At the ML-DFT (r2SCAN) level, La2Ir3Al in R-3m shows a predicted band gap of 0.00 eV.